Rough figures, taken from calculations and perturbed at random

Formula & Symmetry & Case & Method & Result \\
\hline
monoclinic HfO2 & P21/c & N in place of one O atom beside Ca replacing a Hf atom & approximate HSE06 & pair binding energy for a Fermi level at mid-gap -0.48 eV \\
4H-SiC & - & Si_C-F_i complex & approximate HSE06 & neutral binding energy 1.23 eV \\
wurtzite GaN & - & B on Ga's site next to interstitial H & approximate HSE06 & binding energy (positive if they attract) (Fermi level at the conduction band's bottom) 0.34 eV \\